Estimates from a network trained on simulations (not first-principles results).

Formula & Space group & Method & Remark & Result \\
\hline
RaHfAlP4IrPd3 & P4mm & ML-r2SCAN & - & Drude plasma energy ħΩ_p 3.4 eV \\
SiGe (Ge fraction 0.375)–GaAsSb (Sb fraction 0.125) heterointerface, pseudomorphic on Ge(001) & - & ML-HSE06+SOC & this method failed a lab check & band offset CBM(GaAs$_{0.875}$Sb$_{0.125}$) − CBM(Si$_{0.625}$Ge$_{0.375}$) 0.4 eV \\